Estimates, from a fitted model

Specification: ML-estimated c lattice parameter of Hf3Ag2Dy2O10 [I4/mmm], 20.8 Angstrom